Estimates from a network trained on simulations for possibly hypothetical materials (not first-principles results):

* film of Pd (001) on B-terminated AlB2 (10−14): ML-r2SCAN+rVV10 (remark: this method failed a lab check) work of adhesion (at most twice the metal's surface energy) 4.2 J/m²
* K(110) on ThO2(111) (fluorite structure): ML-r2SCAN+rVV10 (remark: this method failed a lab check) work of adhesion (at most twice the metal's surface energy) 0.24 J/m²
* film of Sc (0001) on TiSi-terminated Ti5Si3 (10−11): ML-r2SCAN+rVV10 (remark: this method failed a lab check) work of adhesion (at most twice the metal's surface energy) 3.0 J/m²
* film of Mo (110) on LiYF4 (101): ML-r2SCAN+rVV10 (remark: this method failed a lab check) work of adhesion (at most twice the metal's surface energy) 0.7 J/m²
* film of Ru (0001) on SnO2 (110): ML-r2SCAN+rVV10 (remark: this method failed a lab check) work of adhesion (at most twice the metal's surface energy) 2.1 J/m²
* film of Au (001) on La2SiO5 (−101): ML-r2SCAN+rVV10 (remark: this method failed a lab check) work of adhesion (at most twice the metal's surface energy) 0.8 J/m²
* film of Au (111) on MgGa2O4 (001): ML-r2SCAN+rVV10 (remark: this method failed a lab check) work of adhesion (at most twice the metal's surface energy) 0.7 J/m²
* film of Au (001) on BaWO4 (101): ML-r2SCAN+rVV10 (remark: this method failed a lab check) work of adhesion (at most twice the metal's surface energy) 0.49 J/m²